Machine-learning estimates, not calculations

Pd4Se(001) [P-42_1c]/Cr3C(011) [Pnma] interface by estimated r2SCAN+rVV10 -> interface separation energy 4.33 J m⁻²
cobalt(0001) [P6_3/mmc]/scandium antimonide (100) [Fm-3m] interface by estimated r2SCAN+rVV10 -> interface separation energy 2.31 J m⁻²
TbZn(110) [Pm-3m]/sodium telluride (110) [Fm-3m] interface by estimated r2SCAN+rVV10 (remark: this method failed a lab check: work of separation) -> interface separation energy 1.02 J m⁻²
osmium(10-11) [P6_3/mmc]/nickel(100) [Fm-3m] interface by estimated r2SCAN+rVV10 -> interface separation energy 5.22 J m⁻²
cobalt(0001) on rock salt-type vanadium carbide (001) by estimated r2SCAN+rVV10 (remark: this method has passed no lab check, and failed one on pairs that react) -> work of interfacial separation per unit area 3.45 J m⁻²
I4/mmm SrGa4(101) on Fdd2 Y3Ge5(011) by estimated r2SCAN+rVV10 -> interface separation energy 1.58 J m⁻²
aluminum(100) [Fm-3m]/InGaN2(010) [Pmc2_1] [wurtzite (10-10)] interface by estimated r2SCAN+rVV10 (remark: this method failed a lab check: work of separation) -> interface separation energy 2.28 J m⁻²
SrAg5(0001) [P6/mmm]/aluminum(100) [Fm-3m] interface by estimated r2SCAN+rVV10 -> interface separation energy 2.09 J m⁻²
Pm-3m CoAl(110) on P63/mcm Sc5Si3(10-10) by estimated r2SCAN+rVV10 -> interface separation energy 3.6 J m⁻²
hafnium(10-11) [P6_3/mmc]/nickel germanide (001) [Pnma] interface by estimated r2SCAN+rVV10 -> interface separation energy 4.25 J m⁻²
nickel(100) [Fm-3m]/SrNbO3(010) [Pnma] interface by estimated r2SCAN+rVV10 -> interface separation energy 2.8 J m⁻²
Ti5Al2C3(0001) [R-3m]/Sr3P2O8(0001) [R-3m] interface by estimated r2SCAN+rVV10 (remark: this method failed a lab check: work of separation) -> interface separation energy 0.68 J m⁻²